Machine-learning estimates, not calculations

{"compound": "4H-silicon carbide", "system": "vacancy-copper pair (V(Si)–Cu(i))", "method": "surrogate hybrid DFT (HSE06)", "binding energy Eb (energy released on pairing) for (V(Si)–Cu(i))• from V(Si)× + Cu(i)• [eV]": 1.94}
{"compound": "θ-alumina", "space_group": "C2/m", "system": "selenium diffusing interstitially, net charge 0", "method": "ML-estimated DFT (r2SCAN)", "migration barrier [eV]": 0.21}
{"compound": "HfO2", "space_group": "Pca21", "system": "S on O's site next to Zr on Hf's site", "method": "ML-estimated hybrid DFT (HSE06)", "remark": "shallow levels aren't counted", "(6+/4+) transition level above the valence band [eV]": 0.95}
{"compound": "GaN (gallium nitride)", "system": "silicon-yttrium pair (Si(Ga)–Y(Ga))", "method": "ML-hybrid DFT (HSE06)", "binding energy Eb (energy released on pairing) for (Si(Ga)–Y(Ga))• from Si(Ga)• + Y(Ga)× [eV]": 0.14}